Estimates, from a fitted model

For each compound: ML-estimated second-order elastic constant C44 [GPa]; ML-estimated elastic modulus [GPa]
Ru0.3Rh0.7: 175 406
Fe<sub>0.53</sub>Ni<sub>0.47</sub>: 115 192
Mo<sub>5</sub>SiC<sub>2</sub>: 134 342
KNiI<sub>3</sub>: 4.58 19.1
CoAsF<sub>6</sub>: 33.4 48.3
Ru<sub>5</sub>Sn<sub>3</sub> (No. 193): 56 168
PrO<sub>6</sub>: 12.1 38.8
Sc<sub>2</sub>Si<sub>2</sub>S<sub>7</sub>: 22.9 65
Fe<sub>2</sub>S<sub>0.03</sub>O<sub>2.97</sub> (No. 167): 82 220
TiIr<sub>1.92</sub>Cu<sub>0.08</sub>: 145 336
Na2PrTa2NbO10: 44.1 155
NSi: 39.9 189
Mg0.1Pb0.9O1.968: 49.1 127
W<sub>3</sub>Sn: 103 315
Ho<sub>2</sub>Zr<sub>2</sub>O<sub>7</sub>: 92 234
CePS4: 23.3 52
I41/a AgYF4: 22.6 71
Cs<sub>3</sub>YbI<sub>3</sub>Cl<sub>3</sub>: 5.4 16.9
Ti1.72Ni0.28: 47.1 120
Ba<sub>0.3</sub>Cd<sub>0.7</sub>Te: 12.0 40.1
MoNb<sub>0.7</sub>W<sub>0.3</sub>V: 51 188
SnRh<sub>3</sub>: 94 209
MgSi: 37.6 96
Ta<sub>0.23</sub>V<sub>0.77</sub>: 41.6 122